# Output of a DFT surrogate for known or invented materials (not simulated directly)

crystal & space group & theory & me* [m_e] \\
\hline
Sr2PdSe3 & C2/c & ML-r2SCAN+rVV10 & 0.4 \\
Sr2ScRhO5 & Cmc21 & ML-r²SCAN & 1.7 \\
NaCuF3 & Aea2 & ML-r²SCAN & 7 \\
Al16O23 & C2 & ML-r2SCAN+rVV10 & 0.9 \\
SnSF2 & P21/m & ML-r2SCAN+rVV10 & 0.5 \\
Zn3GaP8H13S3O9 & P-1 & ML-r2SCAN+rVV10 & 2.5 \\
Li2ScO2F & Pmmn & ML-r²SCAN & 2.0 \\
C7H4OCl2 & P21 & ML-r2SCAN+rVV10 & 5 \\
Pb3Te2Cl2 & C2/m & ML-r2SCAN+rVV10 & 0.3 \\
Sr2YGaS5 & Cmc21 & ML-r2SCAN, without spin-orbit coupling, over all directions & 0.4 \\
Mg2Sc3AlS8 & R-3m & ML-r²SCAN & 0.6 \\
La5AgSe8 & I-4 & ML-r2SCAN+rVV10 & 0.8 \\
Ga3Al5O12 & P-1 & ML-r²SCAN & 0.4 \\
Lu2HgS4 & Pcca & ML-r²SCAN & 0.4 \\
Ti2Pt2GaSb & I-42d & ML-r²SCAN & 1.1 \\
Rb2BaBe2H8 & R-3m & ML-r²SCAN & 0.9 \\
C16H28N2CrO10S4 & P-1 & ML-r2SCAN+rVV10 & 10 \\
Li5Nd4Ge4O16F & I-4 & ML-r²SCAN & 0.5 \\
NiTiTeO6 & P-31c & ML-r²SCAN & 1.4 \\
Li3Rh3GeO8 & R-3m & ML-r²SCAN & 1.1 \\
Rb3K2AuSb2 & R-3c & ML-r2SCAN+rVV10 & 0.24 \\
C8H23AgN2O5 & P-1 & ML-r2SCAN+rVV10 & 2.4 \\
KRbBi6Cl4O8 & P21 & ML-r²SCAN & 0.8 \\
CoTaS4 & Cm & ML-r2SCAN+rVV10 & 1.1 \\
NaLaO2 & P21/c & ML-r²SCAN & 0.6 \\
Na2ZrI4Cl2 & C2/m & ML-r2SCAN+rVV10 & 1.8 \\
Cs2NaAlSb2 & Ibam & ML-r2SCAN+rVV10 & 0.6 \\
Sr3Ga3Ge2TaO14 & P321 & ML-r²SCAN & 0.5 \\
MnF3·3H2O & P21/c & ML-r2SCAN+U+rVV10 & 20 \\
Ag2ZnGeTe4 & I-42m & ML-r2SCAN+rVV10 & 0.13 \\
RaAu2F4 & I41/a & ML-r²SCAN & 0.8 \\
MnZrF6 & P-1 & ML-r2SCAN+U & 9 \\